Surrogate-model predictions

With surrogate hybrid DFT (HSE06), we obtain for Ni on Hf's site next to Sn on Hf's site in monoclinic HfO2 in P21/c (remark: shallow levels aren't counted) a (4-/5-) CTL above the VBM of 5.52 eV.
With surrogate hybrid DFT (HSE06), we obtain for a pair made of a nickel interstitial and iron substituting for aluminum in corundum (alumina) (remark: shallow levels aren't counted) a (2+/+) CTL above the VBM of 2.45 eV.
Calculations on a pair made of lithium substituting for aluminum and cadmium substituting for lanthanum in rhombohedral perovskite lanthanum aluminate with ML-hybrid DFT (HSE06) (remark: shallow levels aren't counted) yield a (+/0) CTL above the VBM of 0.48 eV.
With ML-estimated hybrid DFT (HSE06), we obtain for a pair made of a vacancy on the gallium sublattice and calcium substituting for gallium in beta-gallium oxide (remark: shallow levels aren't counted) a (0/-) CTL above the VBM of 1.88 eV.
Calculations on Mn on Si's site next to Si on N's site in β-Si3N4 in P63/m with ML-estimated hybrid DFT (HSE06) (remark: shallow levels aren't counted) yield a (2-/3-) CTL above the VBM of 4.86 eV.
Calculations on a pair made of nitrogen substituting for oxygen and lithium substituting for magnesium in magnesium oxide (MgO) with ML-estimated hybrid DFT (HSE06) (remark: shallow levels aren't counted) yield a (2+/0) CTL above the VBM of 1.08 eV.
Calculations on a pair made of tantalum substituting for zirconium and sodium substituting for zirconium in monoclinic zirconia with estimated hybrid DFT (HSE06) (remark: shallow levels aren't counted) yield a (2-/3-) CTL above the VBM of 5.17 eV.
With ML-predicted hybrid DFT (HSE06), we obtain for a pair made of a vacancy on the silicon sublattice and barium substituting for germanium in zinc-blende Si0.5Ge0.5 (chemically ordered alloy) (remark: shallow levels aren't counted) a (0/-) CTL above the VBM of 0.58 eV.
With ML-predicted hybrid DFT (HSE06), we obtain for Hf on Ga's site next to a vacancy of Ga in InGaZnO4 in P2/m (an ordered alloy) (remark: shallow levels aren't counted) a (+/-) CTL above the VBM of 1.3 eV.
With surrogate hybrid DFT (HSE06), we obtain for a pair made of a vacancy on the carbon sublattice and tantalum substituting for carbon in 4H-silicon carbide (remark: shallow levels aren't counted) a (+/0) CTL above the VBM of 1.84 eV.
Calculations on a pair made of a manganese interstitial and a beryllium substitutional in cubic carbon (C) in #227 with estimated hybrid DFT (HSE06) (remark: shallow levels aren't counted) yield a (0/-) CTL above the VBM of 3.23 eV.
With surrogate hybrid DFT (HSE06), we obtain for a pair made of a nickel interstitial and niobium substituting for tin in rutile tin dioxide in #136 (remark: shallow levels aren't counted) a (2+/+) CTL above the VBM of 2.05 eV.
With ML-predicted hybrid DFT (HSE06), we obtain for a pair made of a carbon interstitial and zinc substituting for boron in c-boron nitride (remark: shallow levels aren't counted) a (0/-) CTL above the VBM of 3.13 eV.
With ML-estimated hybrid DFT (HSE06), we obtain for a pair made of tin substituting for zirconium and phosphorus substituting for silicon in zircon (ZrSiO4) (remark: shallow levels aren't counted) a (-/3-) CTL above the VBM of 5.98 eV.
Calculations on a pair made of silicon substituting for sulfur and hafnium substituting for tungsten in 2H-tungsten disulfide with ML-predicted hybrid DFT (HSE06) (remark: shallow levels aren't counted) yield a (-/2-) CTL above the VBM of 0.88 eV.
Calculations on a pair made of a copper interstitial and niobium substituting for gallium in gallium nitride (GaN) with estimated hybrid DFT (HSE06) (remark: shallow levels aren't counted) yield a (+/0) CTL above the VBM of 2.93 eV.